Ag4Al2Y3 in #12 by ML-DFT (r2SCAN) → compression modulus 77 GPa
Cd2NTh3 in #65 by ML-DFT (r2SCAN) → electron-phonon resistivity at 300 K 50 μΩ·cm
B9LiNa3Si3 in #166, B antisite on the Na site by ML-DD-RSH-CAM (remark: further charges may be stable) → charge-state transition level (+/0) referenced to the VBM 1.3 eV
ZnIn4Sn5Rh2O16 in P212121, (013) surface by ML-r2SCAN+rVV10 → VBM depth below vacuum 5.1 eV
RuTeO5 in C2/c by ML-DFT (r2SCAN) (remark: without LO-TO splitting) → highest phonon wavenumber at q = 0 (without LO–TO splitting) 801 cm-1
In0.5625Ga0.4375P/Al0.25Ga0.75As, strained to InP (001) by ML-HSE06 + SOC (remark: this method failed a lab check) → electron barrier from In0.5625Ga0.4375P into Al0.25Ga0.75As 0.0 eV
TiIr2O6 in P-421m by ML-hybrid DFT (HSE06) → estimated energy gap 0.2 eV
N2SrTa in #11 by ML-r2SCAN+rVV10 → enthalpy of formation -1.3 eV atom⁻¹
LuO4Ta in #88, Hf-on-Lu substitution, at the chemical potential limit most favorable to the defect by ML-r2SCAN with HSE06 band edges (remark: further charges may be stable) → midgap formation energy -1.2 eV
Bi3V on an a-ZrO2 substrate by ML-DFT (r2SCAN) (remark: a learned potential made the glass) → unrelaxed interfacial separation energy per unit area 0.4 J m-2
Ta (110) on top of InTaO4 (010) by ML-r2SCAN+rVV10 with HSE06 band edges → n-type barrier height 1.1 eV
GaPO4 in P42/m, (123) surface by ML-DFT (r2SCAN) → VBM depth below vacuum 8.0 eV
Be2Zr in #191 by ML-r2SCAN+rVV10 → estimated energy gap 0.0 eV
N3TaZr in #62, Ga-on-Zr substitution by an ML model of the study of a defect (r2SCAN, against HSE06's band edges) (remark: further charges may be stable) → mid-gap defect formation energy in the most favourable chemical-potential limit 3.1 eV
In0.1875Ga0.8125Sb/In0.5Al0.5As0.6875Sb0.3125, strained to GaSb (001) by ML-HSE06 + SOC (remark: this method failed a lab check) → hole barrier from In0.1875Ga0.8125Sb into In0.5Al0.5As0.6875Sb0.3125 0.6 eV
B2Bi2Ni in #2, (001) face by an ML model of the study of adsorption in HSE06+D4 (starting from r2SCAN+rVV10's structures) → HSE06-D4 E_ad of S 0.2 eV
InAs/In0.8125Al0.0625Ga0.125As, strained to GaSb (001) by ML-HSE06 + SOC (remark: this method failed a lab check) → electron barrier from InAs into In0.8125Al0.0625Ga0.125As 0.1 eV
BaCoO8P2 in #12 by ML-r2SCAN+U → enthalpy of formation -2.3 eV atom⁻¹
In3ZnZr2 in #65 by ML-r2SCAN+rVV10 → ω_p 4.3 eV
Ir in #225, Si as a dilute alloying solute by ML-DFT (r2SCAN) → enthalpy of solution from the pure element -0.4 eV
a-Ti0.6Be0.4O1.6 on top of 1L-MoSe2 by ML-r2SCAN with hybrid band edges (remark: a learned potential made the glass; this method failed a lab check) → electron barrier from MoSe2 into Ti0.6Be0.4O1.6 0.5 eV
Ag2BeSe4Si in #31 by ML-r2SCAN, quasi-harmonic to first order → average linear CTE at 300 K (r2SCAN) 10 ×10⁻⁶ K⁻¹
Ca3In8Se14Tb14 in #88, neutral Tb-site vacancy, Tb-rich by ML-DFT (r2SCAN) → ΔE_f 1.9 eV
MgMoO3PtS3 in #11 by ML-r2SCAN+D4 (remark: without LO-TO splitting) → highest phonon wavenumber at q = 0 (without LO–TO splitting) 791 cm-1